tetragonal Rb3Br2Cl [#123] by ML-hybrid DFT (HSE06) => predicted VBM–CBM gap 5.60 eV
MgNi4O5 [P63/mmc] by ML-hybrid DFT (HSE06) => predicted VBM–CBM gap 4.60 eV